Formula & Space group & Functional & Remark & Result \\
\hline
LaCuZn2 & Ama2 & ML-DFT (r2SCAN) & - & plasma frequency 3.40 eV \\
rhombohedral Pt$_2$Te$_3$(0001)/cubic Li$_3$P(111) & - & ML-r²SCAN+rVV10 & this method failed a lab check & interfacial work of separation 0.53 J/m² \\